Surrogate-model predictions

At the ML-r2SCAN+rVV10 level, Fe(110) on a Ga2O3(100) (β-gallia structure) substrate (remark: this method failed a lab check: a work of adhesion's change between two substrates) shows a W_sep of 1.4 J m-2. According to ML-r2SCAN+rVV10, NbIr(100)/ScTe(10-10) has a W_sep of 2 J m-2. At the ML-r2SCAN+rVV10 level, ScAl3N4(010) [wurtzite (11-20)]/LaInO3(110) shows a W_sep of 2.4 J m-2. According to ML-r2SCAN+rVV10, Fm-3m Co(111) on C2/m TiO(20-1) has a W_sep of 3.5 J m-2.